BaY9In6Sn4Rh10 (space group #13); ML-r²SCAN; plasma frequency ωp 2.24 eV
Li2CoSnO4 (space group #5); ML-r²SCAN+U (remark: without LO-TO splitting); highest Γ-point phonon frequency 618 cm-1